ML estimates for real and hypothetical materials (not first-principles results):

Task: estimate the ML-DFT (r2SCAN) result for Ba5IrAg (C2/c).
Answer: cell volume per atom 51 A^3/atom

Q: What does ML-DFT (r2SCAN) give for Ca5Ir19P12 (P-62m) (remark: probably metallic, and in good metals electrons carry most of the heat)?
A: The minimum lattice thermal conductivity κ_min is 0.9 W/(m·K).

Task: estimate the ML-r2SCAN+rVV10 result for Cs8Na3Cd3Bi2Sb9 (Cm) (at 300 K).
Answer: isochoric heat capacity per unit volume 1.0 MJ/(m³ K)

Task: estimate the ML-DFT (r2SCAN) result for ScMo2O6 (P42/mnm).
Answer: transport spin polarization Pt 100 %

Task: estimate the ML-DFT (r2SCAN) result for CeMn2 (Fd-3m).
Answer: electronic DOS g(EF) 1.2 per eV per atom

Q: What does ML-DFT (r2SCAN) give for La6Mg4ScIn2NiRh2 (Pmmm)?
A: The root-mean-square Fermi velocity is 2.8 ×10⁵ m/s.

Task: estimate the ML-r2SCAN+U result for Ba3Fe2O6 (I4/mmm).
Answer: spacing between the uppermost valence band and the next one of like spin 0.01 eV

Q: What does ML-DFT (r2SCAN) give for La2Pb2O7 (P1) (at 300 K)?
A: The frequency ω at which the normalized cumulative κL reaches 50% is 37 cm-1.

Q: What does ML-r2SCAN+rVV10 give for a neutral vacancy on the Te sublattice in Sn2Ba4Te7 (R-3m)?
A: The total magnetic moment change ΔM upon vacancy formation is 0.00 μB.

Q: What does ML-DFT (r2SCAN) give for CaCuScSe3 (Cmcm)?
A: The magnetization is 0.01 T.

Task: estimate the ML-r2SCAN+U result for CaZr2V2ZnBi2O12 (P-1).
Answer: elastic modulus c33 221 GPa

Q: What does ML-DFT (r2SCAN) give for V2SbN (P63/mmc)?
A: The CIELAB lightness is 80.

Task: estimate the ML-r2SCAN + spin-orbit coupling result for ZnSc2Te4 (R-3m).
Answer: spin-splitting parameter α of the conduction band 0.000 eV Å

Q: What does ML-DFT (r2SCAN) give for Fe2Au2Ga (R-3m)?
A: The energy of cohesion is 3.8 eV atom⁻¹.

Q: What does ML-DFT (r2SCAN) give for BaPdGe2 (Pnma)?
A: The imaginary part of the interband dielectric function at 1.25 eV is 18.

Task: estimate the ML-DFT (r2SCAN) result for GaCu7Ni5Pd15 (P4/mmm).
Answer: imaginary part of the interband dielectric function at 2 eV 18